Surrogate-model predictions

Calculations on P63/mmc Pm(0001) on I4/mcm Cr5B3(001) with estimated r2SCAN+rVV10 yield a work of separation of 3.72 J m-2.

With estimated r2SCAN+rVV10, we obtain for MoSi2(110) on a Pd(100) substrate a work of separation of 4.42 J m-2.

With estimated r2SCAN+rVV10, we obtain for Ir2Si(001) on a TiGa3(001) substrate a work of separation of 3.86 J m-2.

With estimated r2SCAN+rVV10, we obtain for NdTe(100) on a V3S(110) substrate a work of separation of 1.74 J m-2.